Surrogate-model predictions for materials that may not exist (not first-principles results):

Task: estimate the ML-r²SCAN+rVV10 result for the CrB-type YSi(010)/Al(111) interface (remark: this method failed a lab check).
Answer: work of separation 1.81 J/m²

Q: What does ML-r²SCAN+rVV10 give for the wurtzite-type BeO(101̄0)/Os(0001) interface (remark: this method failed a lab check)?
A: The work of separation is 0.86 J/m².

Q: What does ML-r²SCAN+rVV10 give for the Ca-terminated orthorhombic perovskite-type CaZrO₃(010)/Cd(0001) interface (remark: this method failed a lab check)?
A: The work of separation is 0.68 J/m².

Task: estimate the ML-r²SCAN+rVV10 result for the aluminium diboride-type ScB₂(101̄1)/CuPd(110) interface (remark: this method failed a lab check).
Answer: work of separation 3.53 J/m²